Values estimated by a neural network (not simulated directly).

Compound  Symmetry  Theory  Effective mass of electrons [m_e]
CsRbCuAs  P21/m  ML-r²SCAN+rVV10  0.4
SrAl2O4 (strontium monoaluminate)  Fd-3m, No. 227  ML-r2SCAN meta-GGA  0.4
Ba1 Ca1 Cd1 O4 Zn1  P3121, No. 152  ML-r²SCAN+U  0.4
Cs1 Na1 S4 Y2  P-6m2, No. 187  ML-r²SCAN+rVV10  0.6
Br6 Ru1 Tl2  I4/mmm, No. 139  ML-r²SCAN+rVV10  3
C15Cl14FNO4  Pc  ML-r²SCAN+rVV10  8
Au4 Cl1 Cs5  Immm, No. 71  ML-r2SCAN meta-GGA  0.4
Ag1 La2 Li1 O2 Se2  P-4m2, No. 115  ML-r2SCAN meta-GGA  0.4
As1 Cd1 N1 Na2 O3  Pmn21, No. 31  ML-r²SCAN, without spin-orbit coupling, over all directions  0.4
As3 Ba6 Fr4 P3 Rb2  P-3m1, No. 164  ML-r²SCAN+rVV10  0.3
LaBiMgSiO6  P21  ML-r2SCAN meta-GGA  0.9
Cd2 O3 Sr1  C2/m, No. 12  ML-r2SCAN meta-GGA  0.24